Surrogate-model predictions

Q: What does ML-r²SCAN+rVV10 give for Fd-3m HfMo2(110)/Pm-3m NbO(110)?
A: The work of separation (WoS) is 3.75 J/m².

Task: estimate the ML-r²SCAN+rVV10 result for P-3m1 Ag2F(10-10) on I4/mmm In(110).
Answer: work of separation (WoS) 1.5 J/m²

Task: estimate the ML-r²SCAN+rVV10 result for I4/mmm In(101) on R-3m RbPrSe2(0001) (remark: this method failed a lab check: work of separation).
Answer: work of separation (WoS) 0.33 J/m²

Q: What does ML-r²SCAN+rVV10 give for Pm-3m HfIr3(100)/P63/mmc Os(10-11)?
A: The work of separation (WoS) is 6.15 J/m².

Task: estimate the ML-r²SCAN+rVV10 result for Fm-3m Au(110)/Pnma NiSi(011).
Answer: work of separation (WoS) 2.49 J/m²

Task: estimate the ML-r²SCAN+rVV10 result for Pm-3m Fe4N(100) on Im-3m Mo(100).
Answer: work of separation (WoS) 5.37 J/m²

Task: estimate the ML-r²SCAN+rVV10 result for Fddd Sc2S3(001) on Cmcm NaAlF4(010).
Answer: work of separation (WoS) 0.5 J/m²

Q: What does ML-r²SCAN+rVV10 give for P63/mmc Ti3SiC2(0001)/P-3m1 ZrS2(0001) (remark: this method failed a lab check: work of separation)?
A: The work of separation (WoS) is 2.74 J/m².